Machine-learning estimates, not calculations

Calculations on the Ag_Si-Be_C complex in 4H-SiC with ML-estimated HSE06 (remark: shallow levels aren't counted) yield a thermodynamic -3/-4 level above the valence band of 3.11 eV.

With ML-predicted HSE06, we obtain for a complex of an iodine atom occupying an oxygen site and nitrogen in place of one oxygen atom in α-Al2O3 a binding energy (attraction positive) for I_O(+2) + N_O(+3) → I_O–N_O(+5) of -0.46 eV.

Calculations on B_i(+1) in MgO (rock-salt) with ML-estimated r2SCAN yield a migration enthalpy of 1.92 eV.

Calculations on the first-neighbour pair formed by the B monovacancy and a single Ti atom replacing B in cubic BAs in F-43m with ML-estimated HSE06 (remark: shallow levels aren't counted) yield a transition level above valence band (-1/-2) of 1.12 eV.

Calculations on a complex of substitutional Be on the Si sublattice and a V_Si vacancy in β-Si3N4 with ML-predicted HSE06 (remark: shallow levels aren't counted) yield a 0/-1 level, VBM-referenced of 1.27 eV.

Calculations on a nearest-neighbor pair of interstitial O and Se substituting for O in baddeleyite-type HfO2 with ML-HSE06 (remark: shallow levels aren't counted) yield a +6/+4 thermodynamic level (from VBM) of 0.26 eV.

With ML-predicted HSE06, we obtain for a nearest-neighbor pair of a Ti_Sc substitution and a Ca_Sc substitution in cubic Sc2O3 an energy released by the reaction Ca_Sc(-1) + Ti_Sc(+1) → Ca_Sc–Ti_Sc(0) of 0.41 eV.

With ML-HSE06, we obtain for P on Si's site next to interstitial Cu in diamond cubic Si in Fd-3m a binding energy of the pair in charge state 0 of 0.45 eV.

Calculations on interstitially diffusing S, q = 0 in rutile GeO2 with surrogate HSE06 yield a migration energy of 0.89 eV.

With estimated HSE06, we obtain for one N atom in place of a host S atom and an empty S lattice site on neighbouring sites in bulk 2H-MoS2 (remark: shallow levels aren't counted) a 0/-1 charge-state transition energy above the VBM of 0.62 eV.

With ML-predicted HSE06, we obtain for a complex of substitutional Si on the Ga sublattice and interstitial O in crystalline InGaZnO4, with Ga and Zn ordered in rows a Fermi-level-dependent binding energy at mid-gap of 0.21 eV.

Calculations on a complex of an I_O substitution and a missing O atom in wurtzite ZnO in P63mc with ML-estimated HSE06 (remark: shallow levels aren't counted) yield a transition level above valence band (+3/+1) of 1.17 eV.

With ML-predicted HSE06, we obtain for Ag on Ga's site next to Si on In's site in In0.5Ga0.5As, with In and Ga in alternate (001) planes (the real alloy is mostly random) a binding energy (Fermi level at the valence band's top) of 0.37 eV.

Calculations on Au on the C site paired with S in place of one C atom in C in Fd-3m with ML-HSE06 (remark: shallow levels aren't counted) yield a +1/0 transition level relative to the CBM (downward) of 3.35 eV.

Calculations on the V_N-Cu_i complex in alpha-GaN with estimated HSE06 yield a binding energy (positive if they attract) (v_N(-1) + Cu_i(+1) → v_N–Cu_i(0)) of 2.31 eV.

With ML-r2SCAN, we obtain for the +1 state of As(i) in tetragonal ZrO2 an energy barrier for diffusion (excluding formation) of 1.37 eV.

With surrogate r2SCAN, we obtain for the interstitial Br atom with charge +1 in α-quartz SiO2 a diffusion barrier of 0.55 eV.

With estimated HSE06, we obtain for vanadium diffusing interstitially in Ga2O3 in C2/m, monoclinic (β-phase, q = +5) a migration barrier of 1.08 eV.

Calculations on rhenium substituting for boron beside a Ga_B substitution in cubic BN with ML-estimated HSE06 yield a binding energy evaluated at mid-gap of 0.2 eV.

Calculations on the Mn_Al-Mn_Al pair in w-AlN with ML-predicted HSE06 yield a defect-pair binding energy for Mn_Al(0) + Mn_Al(+1) → Mn_Al–Mn_Al(+1) of 0.44 eV.

With ML-estimated HSE06, we obtain for the nearest-neighbour configuration of a single Fe interstitial and one B atom in place of a host Si atom in sinoite (Si2N2O) (remark: shallow levels aren't counted) a thermodynamic 0/-1 level above the valence band of 4.59 eV.

Calculations on Br migration by the interstitial mechanism in GaP in F-43m (zinc-blende, charge -1) with ML-r2SCAN yield a migration enthalpy of 0.92 eV.

Calculations on the 0 state of diffusing He interstitials in AlAs in F-43m (zinc-blende) with surrogate r2SCAN yield a hopping barrier for long-range diffusion of 0.99 eV.

With ML-HSE06, we obtain for Nb occupying one Ti site immediately neighbouring Mg occupying one Ti site in anatase TiO2 in I41/amd a reaction energy gain for Mg_Ti(0) + Nb_Ti(+1) → Mg_Ti–Nb_Ti(+1) of 0.12 eV.

Calculations on the Mg-on-Be substitution as a nearest neighbour of interstitial Ni in bromellite (BeO) with ML-HSE06 yield a binding energy (positive if they attract) (Fermi level at the valence band's top) of -0.19 eV.

Calculations on the B_Si-Na_Zr pair in zircon-type ZrSiO4 with ML-HSE06 (remark: shallow levels aren't counted) yield a transition level above valence band (-1/-2) of 1.59 eV.

Calculations on Be occupying one In site with Mg on the In sublattice as its nearest neighbour in bixbyite In2O3 with surrogate HSE06 (remark: shallow levels aren't counted) yield a +2/+1 charge-state transition energy above the VBM of 0.27 eV.

Calculations on a nearest-neighbor pair of a Cr_i interstitial and a Co atom at an interstitial site in rutile SnO2 in P42/mnm with ML-estimated HSE06 (remark: shallow levels aren't counted) yield a transition level below conduction band (+4/+3) of 1.5 eV.

Calculations on a complex of tin substituting for silicon and an oxygen vacancy in hafnon (HfSiO4) with surrogate HSE06 yield a binding energy when E_F lies at the valence band's top of 0.79 eV.

Calculations on the interstitial Ti atom [+1] in zinc-blende CdTe with ML-predicted r2SCAN yield a migration barrier of 1.06 eV.

With estimated HSE06, we obtain for the Hf_Ga-Li_i complex in zinc-blende GaAs in F-43m a neutral binding energy of -0.01 eV.